Neural-network predictions (not simulated directly)

ML-r2SCAN+rVV10 run on Ba2SiPo2Se2 (space group P21/m), at 300 K finished: lattice thermal conductivity κ_pure of isotopically pure material = 0.80 W/m·K
ML-r²SCAN run on Ca2TaN3 (space group No. 36) finished: r2SCAN-BTE orientationally averaged lattice thermal conductivity at 300 K in the isotopically pure limit = 14.5 W/m·K
ML-r2SCAN+rVV10 run on Gd2Cr3S12 (space group P-1), at 300 K finished: lattice thermal conductivity κ_pure of isotopically pure material = 1.56 W/m·K
ML-r²SCAN run on Ca3Al3SbGe2O14 (space group No. 150), 300 K finished: lattice thermal conductivity κ_pure of isotopically pure material = 1.47 W/m·K
ML-r²SCAN run on BaLaCuS3 (space group No. 62) finished: r2SCAN-BTE orientationally averaged lattice thermal conductivity at 300 K in the isotopically pure limit = 1.90 W/m·K
ML-r²SCAN run on GaO(OH) (space group Pnma), temperature: 300 finished: r2SCAN-BTE orientationally averaged lattice thermal conductivity at 300 K in the isotopically pure limit = 12.3 W/m·K
ML-r²SCAN run on Hf14ZrMoO32 (space group No. 1), 300 K finished: lattice thermal conductivity κ_pure of isotopically pure material = 7.8 W/m·K
ML-r²SCAN run on La2MoO6 (space group I41/acd), at 300 K finished: lattice thermal conductivity κ_pure of isotopically pure material = 3.00 W/m·K
ML-r2SCAN+rVV10 run on Ti2PoPPb2I13 (space group C2/m), temperature: 300 finished: r2SCAN-BTE orientationally averaged lattice thermal conductivity at 300 K in the isotopically pure limit = 0.36 W/m·K
ML-r2SCAN+rVV10 run on ZrNBr (zirconium nitride bromide) (space group No. 59), 300 K finished: lattice thermal conductivity κ_pure of isotopically pure material = 8.5 W/m·K
ML-r2SCAN+rVV10 run on VP2Se6 (space group P1), at 300 K finished: lattice thermal conductivity κ_pure of isotopically pure material = 3.9 W/m·K
ML-r²SCAN run on CoPSe (cobalt phosphoselenide) (space group No. 198), temperature: 300 finished: r2SCAN-BTE orientationally averaged lattice thermal conductivity at 300 K in the isotopically pure limit = 36 W/m·K
ML-r²SCAN run on Li2SrGeO4 (lithium strontium germanate) (space group No. 29), 300 K finished: lattice thermal conductivity κ_pure of isotopically pure material = 3.3 W/m·K
ML-r²SCAN run on Sr5Ta6O20 (space group No. 4), 300 K finished: lattice thermal conductivity κ_pure of isotopically pure material = 2.23 W/m·K
ML-r2SCAN+rVV10 run on Ca4Si2SnAs4P2 (space group No. 1), temperature: 300 finished: r2SCAN-BTE orientationally averaged lattice thermal conductivity at 300 K in the isotopically pure limit = 1.94 W/m·K
ML-r²SCAN run on Er6Te3As2Se9 (space group No. 4), 300 K finished: lattice thermal conductivity κ_pure of isotopically pure material = 0.99 W/m·K